According to ML-r2SCAN+rVV10 with HSE06 band edges, the Cmcm tin selenide (010)/P3121 germanium dioxide (10-11) interface has a band offset VBM(film) − VBM(substrate) of 3.97 eV.